Machine-learning estimates for known or invented materials

[ML-r2SCAN] a-SiO2–Cd3Nb interface (remark: a learned potential made the glass): unrelaxed work of separation = 0.16 J/m²
[ML-r2SCAN] PtCa on amorphous SiO2 (remark: a learned potential made the glass): unrelaxed work of separation = 1.74 J/m²
[ML-r2SCAN] a-Al2O3–RuSn interface (remark: a learned potential made the glass): unrelaxed work of separation = 0.32 J/m²
[ML-r2SCAN] a-Al2O3–crystalline W3Ta interface (remark: a learned potential made the glass): unrelaxed work of separation = 2.79 J/m²
[ML-r2SCAN] crystalline V3Mo on amorphous ZrO2 with 7 O/nm² between them (remark: a learned potential made the glass): unrelaxed work of separation = 3.28 J/m²
[ML-r2SCAN] a-ZrO2–Be interface (remark: a learned potential made the glass): unrelaxed work of separation = 2.99 J/m²
[ML-r2SCAN] a-Al2O3–AlHf interface (remark: a learned potential made the glass): unrelaxed work of separation = 2.22 J/m²
[ML-r2SCAN] a-ZrO2–crystalline W3Ti interface, with 7 O/nm² at the interface (remark: a learned potential made the glass): unrelaxed work of separation = 3.28 J/m²
[ML-r2SCAN] crystalline RuZn on amorphous HfO2 (remark: a learned potential made the glass): unrelaxed work of separation = 1.31 J/m²
[ML-r2SCAN] a-HfSiO4–Cd3Ir interface (remark: a learned potential made the glass): unrelaxed work of separation = 0.47 J/m²
[ML-r2SCAN] HfSr on amorphous Al2O3 (remark: a learned potential made the glass): unrelaxed work of separation = 2.47 J/m²
[ML-r2SCAN] a-Al2O3–AuTi interface, with 2 O/nm² at the interface (remark: a learned potential made the glass): unrelaxed work of separation = 2.37 J/m²
[ML-r2SCAN] PtZr on amorphous HfSiO4 (remark: a learned potential made the glass): unrelaxed work of separation = 2.15 J/m²
[ML-r2SCAN] a-Al2O3–CrRh interface (remark: a learned potential made the glass): unrelaxed work of separation = 1.83 J/m²
[ML-r2SCAN] a-HfO2–largely disordered CrHf interface (remark: a learned potential made the glass): unrelaxed work of separation = 4.16 J/m²
[ML-r2SCAN] crystalline MoAlN2 on amorphous ZrO2 (remark: a learned potential made the glass): unrelaxed work of separation = 2.81 J/m²
[ML-r2SCAN] Ir3Rh on amorphous Al2O3 (remark: a learned potential made the glass): unrelaxed work of separation = 1.40 J/m²
[ML-r2SCAN] a-Al2O3–Pd3Hf interface, with 7 O/nm² at the interface (remark: a learned potential made the glass): unrelaxed work of separation = 3.23 J/m²
[ML-r2SCAN] a-ZrO2–largely disordered Zr3Rh interface, with 2 O/nm² at the interface (remark: a learned potential made the glass): unrelaxed work of separation = 4.32 J/m²
[ML-r2SCAN] a-SiO2–MgTa interface (remark: a learned potential made the glass): unrelaxed work of separation = 1.28 J/m²
[ML-r2SCAN] Mo3In on amorphous ZrO2 (remark: a learned potential made the glass): unrelaxed work of separation = 1.13 J/m²
[ML-r2SCAN] a-ZrO2–GaY interface, with 7 O/nm² at the interface (remark: a learned potential made the glass): unrelaxed work of separation = 3.69 J/m²
[ML-r2SCAN] a-HfSiO4–Mo3Si interface, with 7 O/nm² at the interface (remark: a learned potential made the glass): unrelaxed work of separation = 1.56 J/m²
[ML-r2SCAN] a-HfO2–AuPt interface (remark: a learned potential made the glass): unrelaxed work of separation = 1.02 J/m²